1. TlLa(SO4)2 in Cc: ML-r²SCAN + SOC k-linear spin-splitting coefficient of the valence band 0.0630 eV Å